barium beryllium oxide BaBeO2 (#152) by ML-r2SCAN0 -> electronic contribution to the dielectric constant 3.2